Estimates for ideal, clean interfaces

compound & functional & remark & interface separation energy [J/m^2] \\
\hline
film of tetragonal MnIr(110) on monoclinic Bi$_{2}$In$_{4}$S$_{9}$(001) & ML-estimated r²SCAN+rVV10 & this method failed a lab check: work of separation & 2.3 \\
film of tetragonal AgInS$_{2}$(110) on orthorhombic LaLuO$_{3}$(100) & ML-estimated r²SCAN+rVV10 & - & 1.2 \\